Estimates, from a fitted model

ML-estimated forbidden gap [eV]
Zn0.04Ba0.96Cd2P2 is 1.33
Ba3Lu2(PS4)4 is 3.36
In8S1.3Te13.7 [C2/c, #15] is 0.98
NaBa2(PO3)5 is 7.62
NbGaTe4 is 0.45
Cu1.79V0.21O is 1.99
CdGe0.8Si0.2As2 is 0.81
BaEr2Nb2O9 is 3.96
Al4SnSe7 is 2.94
GaSe0.8S0.2 is 2.21
AlPSe6F6 [P2/c, #13] is 2.53
Y3Pr5O12 is 4.61
Na0.25K0.75Br is 6.97
In0.86Ga0.14P [F-43m] is 1.54
In0.1Ga0.9Sb is 0.63
Ru0.98Zn0.02S1.96 is 1.39